Surrogate-model predictions

| Formula | Theory | Remark | Work of separation [J/m2] |
|---|---|---|---|
| P-6m2 WC(10-10) on I4/mmm Ba2ZrO4(110) | ML-estimated r2SCAN+rVV10 | this method failed a lab check: work of separation | 1.4 |
| tetragonal FePt (101)/L12 ThRh<sub>3</sub> (110) | ML-estimated r2SCAN+rVV10 | - | 3.6 |
| Fm-3m Ni(110) on Fd-3m Bi2Ru2O7(100) | ML-estimated r2SCAN+rVV10 | - | 2.1 |
| FeB-type ZrGe (010)/trigonal TiSe<sub>2</sub> (0001) | ML-estimated r2SCAN+rVV10 | - | 1.2 |
| Fm-3m PbSe(111) on Fd-3m C(111) | ML-estimated r2SCAN+rVV10 | - | 1.3 |
| Fm-3m ZrB12(100) on Pbcn Rh2O3(100) | ML-estimated r2SCAN+rVV10 | this method failed a lab check: work of separation | 3.9 |
| I4/mmm NbPd3(101) on R-3c Al2O3(01-12) | ML-estimated r2SCAN+rVV10 | this method failed a lab check: work of separation | 2.4 |
| Al(111) on SnO(001) (litharge structure) | ML-estimated r2SCAN+rVV10 | this method failed a lab check: a work of adhesion's change between two substrates | 0.5 |
| cubic LaPt<sub>2</sub> (111)/cubic HfW<sub>2</sub> (111) | ML-estimated r2SCAN+rVV10 | - | 4.8 |
| monoclinic TaTe<sub>2</sub> (20-1)/B2 HoRh (110) | ML-estimated r2SCAN+rVV10 | - | 1.5 |
| tetragonal WSi<sub>2</sub> (101)/orthorhombic MoP<sub>2</sub> (111) | ML-estimated r2SCAN+rVV10 | - | 2.5 |
| cubic YZn (100)/rock-salt HoAs (100) | ML-estimated r2SCAN+rVV10 | - | 1.9 |